# Estimates from a network trained on simulations for known or invented materials (not simulated directly)

When the MgS0.5625Se0.4375/In0.125Ga0.875As0.75Sb0.25 interface, strained to GaSb (001) is calculated with ML-HSE06 + SOC (remark: this method failed a lab check), the conduction band discontinuity ΔEc (positive if higher in In0.125Ga0.875As0.75Sb0.25) is -1.02 eV. When hexagonal SrInSn intermetallic (P63/mmc) is calculated with ML-DFT-r2SCAN, the heat of formation is -0.62 eV/atom. We ran ML-DFT-r2SCAN on a (110)-oriented monoclinic hafnium titanium oxide Hf6Ti5O9 surface (C2/c) and found that its workfunction is 3.29 eV. When a dilute Mn solute in Ag (Fm-3m) is calculated with ML-DFT-r2SCAN, the enthalpy of solution from the pure element is 0.21 eV. We ran ML-r2SCAN+rVV10 on K2ZrO3 (Cmcm) and found that its predicted band gap is 4.32 eV. When a NbS2 contact to 1L-MoS2 is calculated with ML-r2SCAN+rVV10, the unrelaxed separation energy per unit area is 0.32 J m⁻². We ran ML-r2SCAN+rVV10 on CsCl-type YAg (110) on a trigonal SiO2 (10-11) substrate, lattice match 2 (remark: this method failed a lab check) and found that its W_sep is 2.95 J m⁻². We ran ML-DFT-r2SCAN on hexagonal LaIr4In6 intermetallic (P-6m2) and found that its bulk modulus K is 130 GPa. We ran ML-r2SCAN+rVV10 on Fddd RuAl2(001) on P4mm PbTiO3(100) (remark: this method failed a lab check) and found that its W_sep is 1.62 J m⁻². When the a-Al2O3–HfMo interface is calculated with ML-DFT-r2SCAN (remark: a learned potential made the glass), the unrelaxed interfacial separation energy per unit area is 3.45 J m⁻². When the a-HfO2–Sc3Be interface is calculated with ML-DFT-r2SCAN (remark: a learned potential made the glass), the unrelaxed interfacial separation energy per unit area is 4.21 J m⁻². When the (11-1) surface of KLiZnO2 (C2/m) (from the bulk band edges) is calculated with ML-DFT-r2SCAN, the ionization potential (IP) is 3.66 eV. When Cr replacing Sn (Cr_Sn) in orthorhombic zirconium tin sulfide ZrSnS3 (Pnma) is calculated with ML-DD-RSH-CAM (remark: further charges may be stable), the transition level ε(0/-) measured from the VBM is 1.08 eV. When Tb replacing Ca (Tb_Ca) in orthorhombic dicalcium silicide (Pnma) is calculated with ML-DFT-HSE06 (remark: further charges may be stable; 4f levels left out), the transition level ε(+/0) measured from the VBM is 0.70 eV. When the (011) surface of RbVO3 (Pbcm) (from the bulk band edges) is calculated with ML-DFT-r2SCAN, the ionization potential (IP) is 7.26 eV. We ran an ML model of the study of adsorption in HSE06 (starting from r2SCAN's structures) on the (211) surface of Hf5Sc5V2Pd8 (P42/mmc) and found that its F adsorption energy (HSE06) is -2.83 eV. When amorphous La42Zr37Bi21 oxide is calculated with ML-r2SCAN+rVV10 (remark: a learned potential made the glass), the formation energy E_f is -3.24 eV/atom. We ran ML-r2SCAN+rVV10 on an Al (100) contact to 1L-ZrS3 and found that its unrelaxed separation energy per unit area is 0.70 J m⁻². We ran ML-r2SCAN+rVV10 on a (010)-oriented monoclinic CuInBS3 surface (Cc) and found that its surface formation energy is 0.38 J m⁻². We ran ML-RPBE on a (10-10)-oriented hexagonal lanthanum magnesium zinc phosphide LaMg2ZnP3 surface (P63/mmc) and found that its RPBE adsorption energy of O is 0.03 eV. When trigonal uranium chromium selenide UCr4Se8 (P-3m1) is calculated with ML-r2SCAN+rVV10, the shear modulus μ is 31.7 GPa. We ran ML-r2SCAN+rVV10 on hexagonal CuAlO2 (10-10) on a face-centered cubic Rh (111) substrate (remark: this method failed a lab check) and found that its W_sep is 1.65 J m⁻². When the (21-30) surface of LiMnRu8 (P-6m2) is calculated with ML-RPBE, the RPBE adsorption energy of O is -0.96 eV. When an amorphous SiO2–HfO2 dielectric stack incorporating a layer of Rb–Ge–O with cation fractions of 75% Rb and 25% Ge is calculated with ML-DFT-r2SCAN (remark: a learned potential made the glass; this method failed a lab check; the HfO2 is largely crystalline), the ΔVt is -1.631 V.